Output of a DFT surrogate.

Formula & Symmetry & Method & Result \\
\hline
Sr10Si8O3 & P6/mmm & ML-r2SCAN meta-GGA & bulk modulus B 57 GPa \\
triclinic BiHf16O44Ti5(110) surface & P1, no. 1 & ML-r2SCAN meta-GGA & ionisation energy 6.0 eV \\